Properties predicted by machine learning for possibly hypothetical materials (not simulated directly):

[ML-r2SCAN] LiBiPt2O4 (P4/nmm) (remark: without LO-TO splitting): top zone-centre optical mode = 656 cm-1